At the ML-DFT-HSE06 level, orthorhombic GeZnO2 (space group #46) shows an estimated band-gap energy of 3.28 eV.

According to ML-DFT-HSE06, monoclinic ytterbium indium phosphide (Yb3InP) (space group #12) has an estimated band-gap energy of 0.00 eV.

At the ML-DFT-HSE06 level, orthorhombic Sc2OTe2 (space group #72) shows an estimated band-gap energy of 0.20 eV.

At the ML-DFT-HSE06 level, LiHfMoO4 (space group Cmcm) shows an estimated band-gap energy of 3.11 eV.

At the ML-DFT-HSE06 level, trigonal ZnGa3ON3 (space group #156) shows an estimated band-gap energy of 2.45 eV.

According to ML-G0W0 with spin-orbit coupling, orthorhombic Sr5In2Ge2O12 (space group #29) has an estimated band-gap energy of 4.54 eV.

At the ML-DFT-HSE06 level, Ba2HfUTe10 (space group I41/amd) shows an estimated band-gap energy of 0.07 eV.

According to ML-DFT-HSE06, cubic nickel rhodium selenide (Ni5RhSe8) (space group #216) has an estimated band-gap energy of 0.00 eV.

At the ML-DD-RSH-CAM with spin-orbit coupling level, rhombohedral Ac4SiS8 (space group #146) shows an estimated band-gap energy of 3.72 eV.

At the ML-DFT-HSE06 level, monoclinic manganese tantalum sulfide (MnTaS4) (space group #10) shows an estimated band-gap energy of 0.00 eV.

At the ML-DFT-HSE06 level, monoclinic strontium bismuth bromide (Sr2BiBr) (space group #15) shows an estimated band-gap energy of 1.38 eV.

According to ML-DFT-HSE06, orthorhombic Fe3PdPt intermetallic (space group #63) has an estimated band-gap energy of 0.00 eV.

According to ML-DFT-HSE06, monoclinic (PO2)LuF4 (space group #14) has an estimated band-gap energy of 8.31 eV.

At the ML-DFT-HSE06 level, cubic cesium sodium barium bromide (Cs2NaBaBr6) (space group #225) shows an estimated band-gap energy of 0.00 eV.

At the ML-DFT-HSE06 level, PaNpO6 (space group I4/mmm) shows an estimated band-gap energy of 2.72 eV.

At the ML-DFT-HSE06 level, monoclinic copper hafnium oxide (CuHfO3) (space group #4) shows an estimated band-gap energy of 3.21 eV.